formula, symmetry, theory, magnetic moment per atom [μ_B/atom]
K6Nb4Zn3Si3O22, "P-1, No. 2", ML-DFT (r2SCAN), 0.000